# A fitted model's guesses

formula & symmetry & case & functional & remark & result \\
\hline
γ-Ca$_{2}$GeO$_{4}$ & - & antimony dopant on a germanium site, in the growth that favours it most & ML-r2SCAN with HSE06 band edges & further charges may be stable & ΔH$_{f}$ (E$_{F}$ = E$_{VBM}$ + E$_{g}$/2) 0.63 eV \\
In$_{2}$CoLa$_{6}$ & Cm & - & ML-r2SCAN & - & formation energy from the elements -0.31 eV/atom \\
TaAgO$_{3}$ & R-3c & titanium dopant on a tantalum site & ML-DD-RSH-CAM & further charges may be stable & acceptor ionization energy (-/0) 1.04 eV \\
glassy Si–In–O–N (28.2 at.% Si, 7.1 at.% In, 60.2 at.% O and 4.5 at.% N) & - & - & ML-r2SCAN+rVV10 & a learned potential made the glass & dens. 3.11 g/cc \\
interface of β-Al$_{0.5}$In$_{0.25}$Ga$_{1.25}$O$_{3}$ with β-Al$_{1.5}$In$_{0.5}$O$_{3}$ grown on β-Al$_{0.5}$Ga$_{1.5}$O$_{3}$(001) & - & - & an ML model of a dielectric-dependent hybrid+SOC & this method failed a lab check & conduction band offset (β-Al$_{1.5}$In$_{0.5}$O$_{3}$ relative to β-Al$_{0.5}$In$_{0.25}$Ga$_{1.25}$O$_{3}$) 0.59 eV \\
TiBa$_{7}$N$_{6}$ & Pbcn & - & ML-r2SCAN & - & predicted E$_{gap}$ 1.38 eV \\
PtWSi & Pnma & (012) facet & ML-r2SCAN & - & E$_{surf}$ 1.97 J/m2 \\
TlGeSe$_{6}$P & P2$_{1}$/c & - & ML-r2SCAN & without LO-TO splitting & maximum zone-center phonon frequency (no LO-TO splitting) 432 cm^-1 \\
CuTlO & Pnma & - & an ML model of an optimally tuned hybrid & - & predicted E$_{gap}$ 1.40 eV \\
KGa(CrO4)2 & P222 & (011) surface & ML-r2SCAN & - & E$_{surf}$ 0.32 J/m2 \\
Pd$_{3}$Ni$_{3}$S$_{8}$ & R-3m & - & ML-rev-vdW-DF2 & - & predicted E$_{gap}$ 0.00 eV \\
glassy In–B–O–N (29.1 at.% In, 17.8 at.% B, 18.6 at.% O and 34.5 at.% N) & - & - & ML-r2SCAN & a learned potential made the glass & low-frequency dielectric constant 16.6 \\
a-Al$_{2}$O$_{3}$ with a crystalline PtTa metal gate & - & - & ML-r2SCAN & a learned potential made the glass; this method failed a lab check & Φ$_{m}$,eff 4.49 eV \\
amorphous In39Zn27Sn19B15 oxide & - & - & ML-r2SCAN+rVV10 & a learned potential made the glass & Young's modulus E 103 GPa \\
In4IrGa3 & Pmm2 & - & ML-r2SCAN & - & bulk elastic modulus 69 GPa \\
Pd$_{4}$SrSi$_{2}$ & P4$_{2}$/mnm & (201) facet & ML-r2SCAN & - & E$_{surf}$ 1.16 J/m2 \\
Zr7Sc7Ni7Mo2Ru7W & F-43m & (100) surface & ML-RPBE & - & E$_{ads}$(H) from RPBE -0.86 eV \\
R-3m KLaO2(10-14) on I-42d CuGaSe2(101), fit 2 & - & - & ML-r2SCAN+rVV10 with HSE06 band edges & - & valence band offset (KLaO$_{2}$ relative to CuGaSe$_{2}$) -0.84 eV \\
Ge$_{3}$O$_{4}$ & P4$_{2}$/mbc & carbon dopant on an oxygen site & ML-HSE06 & further charges may be stable & acceptor ionization energy (-/0) 0.92 eV \\
SrTlSc3 & I-4m2 & - & ML-r2SCAN & - & resistivity ρ at 300 K 108 micro-ohm cm \\
Ag$_{3}$Ca$_{2}$SrP$_{3}$ & P-6m2 & germanium dopant on a phosphorus site & ML-HSE06 & further charges may be stable & transition level ε(0/+) measured from the VBM 0.01 eV \\
interface of Hg$_{0.0625}$Cd$_{0.9375}$S with Al$_{0.5625}$Ga$_{0.4375}$As grown on GaAs(110) & - & - & ML-HSE06+SOC & this method failed a lab check & valence band offset (Hg$_{0.0625}$Cd$_{0.9375}$S relative to Al$_{0.5625}$Ga$_{0.4375}$As) -1.03 eV \\
CdF$_{2}$(111) (fluorite structure) covered by Cu(111) & - & - & ML-r2SCAN+rVV10 & this method failed a lab check & work of separation 0.78 J/m2 \\
amorphous B87Sc13 oxide & - & - & ML-r2SCAN+rVV10 & a learned potential made the glass & ΔE$_{f}$ -2.73 eV/atom \\